Estimated by a model fitted to DFT

formula	space group	system	functional	remark	transition level above valence band (-2/-3) [eV]
C	Fd-3m	Be on C's site next to H on C's site	ML-HSE06	shallow levels aren't counted	4.32